Rough figures, taken from calculations and perturbed at random

monoclinic HfO2, (V_Hf–Zr_Hf) defect complex | approximate DFT-HSE06 (remark: the host may rearrange around Zr_Hf–v_Hf(-1); Zr_Hf–v_Hf(-4) may not be converged) | (1-/4-) charge transition level above the VBM 2.7 eV
alpha-quartz SiO2 [#154], (V_Si–As_Si) defect complex | approximate DFT-HSE06 (remark: As_Si–v_Si(-1) has rearranged away from the named sites; the host may rearrange around As_Si–v_Si(-1); the host may rearrange around v_Si(-2)) | pair binding energy for As_Si^{1+} + V_Si^{2-} -> (As_Si-V_Si)^{1-} (positive means attraction) 3.51 eV
diamond cubic Si, (Zn_Si–As_Si) defect complex | approximate DFT-HSE06 | (1+/0) charge transition level below the CBM 1.25 eV
4H-SiC, (N_C–Be_Si) defect complex | approximate DFT-HSE06 | pair binding energy for Be_Si^{2-} + N_C^{1+} -> (Be_Si-N_C)^{1-} (positive means attraction) 1.78 eV
ordered Hf0.5Zr0.5O2 [#7], (Sr_Hf–N_O) defect complex, ordered alloy | approximate DFT-HSE06 | pair binding energy for Fermi energy at the conduction band edge (positive means attraction) -0.54 eV
β-Ga2O3 [#12], (Hf_Ga–Al_Ga) defect complex | approximate DFT-HSE06 | pair binding energy for Al_Ga^{0} + Hf_Ga^{1+} -> (Al_Ga-Hf_Ga)^{1+} (positive means attraction) -0.36 eV
monoclinic ZrO2 [#14], (Ge_Zr–Ga_Zr) defect complex | approximate DFT-HSE06 | pair binding energy for Ga_Zr^{1-} + Ge_Zr^{2-} -> (Ga_Zr-Ge_Zr)^{3-} (positive means attraction) -0.12 eV